ML-HSE06 gives InON glass (40.6 at.% In, 56.4 at.% O and 3 at.% N) (remark: a learned potential made the glass) a predicted E_gap (incl. tail states) of 2.92 eV.

ML-r2SCAN+rVV10 with HSE06 band edges predicts that C2/m CuAl(11-2) deposited on P6_3/mmc WS2(0001) (remark: this method failed a lab check) has an n-type SBH of 0.50 eV.

ML-HSE06 gives amorphous As55Y45 oxide (remark: a learned potential made the glass) a predicted E_gap (incl. tail states) of 4.82 eV.

ML-r2SCAN gives an amorphous SiO2–HfO2 dielectric stack incorporating a layer of Ag–Gd–O with cation fractions of 75% Ag and 25% Gd (remark: a learned potential made the glass; this method failed a lab check; the HfO2 is largely crystalline) a ΔV_th of -0.887 V.

ML-HSE06+D3 predicts that NaLi3S2 (space group P-3m1, #164) has an enthalpy of formation of -1.40 eV per atom.

ML-r2SCAN+rVV10 gives tantalum zirconium lead oxide glass (Zr/(Ta+Zr+Pb) = 0.19, Pb/(Ta+Zr+Pb) = 0.17) (remark: a learned potential made the glass) a density (d) of 7.46 g cm⁻³.

ML-r2SCAN+rVV10 predicts that amorphous Ti63Ta30Al7 oxide (remark: a learned potential made the glass) has a formation energy of -3.20 eV per atom.

ML-r2SCAN+rVV10 predicts that LiZr5Sn2Te9 (space group Cm) has a shear modulus G of 27.7 GPa.

ML-r2SCAN+rVV10 predicts that an I-4 Ni3P(110)/P4_2/mnm GeO2(100) stack (remark: this method failed a lab check) has a work of separation W_sep of 0.90 J/m^2.

ML-r2SCAN predicts that Sc7Ta12TiN4 (space group Immm, #71) has a shear modulus G of 71 GPa.

ML-HSE06 predicts that amorphous Si40Al40Sc20 oxynitride with 9% N (remark: a learned potential made the glass) has a predicted E_gap (incl. tail states) of 4.77 eV.

an ML model of a dielectric-dependent hybrid with spin–orbit coupling gives the β-Al0.25In0.25Ga1.5O3/β-(AlxIn1−x)2O3 (x = 0.75) interface, pseudomorphic on β-Ga2O3(001) (remark: this method failed a lab check) a conduction band offset (β-Al1.5In0.5O3 relative to β-Al0.25In0.25Ga1.5O3) of 0.78 eV.

ML-r2SCAN+rVV10 gives K2Na3Be3Ge6As9 (space group P-1) a κ_L (avg., isotopically pure, 300 K, r2SCAN-BTE) of 1.15 W/(m K).

ML-r2SCAN predicts that Mn4AlSn3Fe8 (space group P4, #75) has a K_0 of 117 GPa.

ML-r2SCAN+rVV10 predicts that silicon magnesium aluminum oxide glass (Si0.8Mg0.11Al0.09O1.845) (remark: a learned potential made the glass) has an E of 73 GPa.

ML-r2SCAN gives Sc2CuNi8B3W (space group Pc, #7) an enthalpy of formation of -0.39 eV per atom.